{"compound": "Ra2MgO3", "space_group": "No. 164", "system": "(0001) facet", "method": "ML-DFT (r2SCAN)", "estimated surface gap [eV]": 2.04}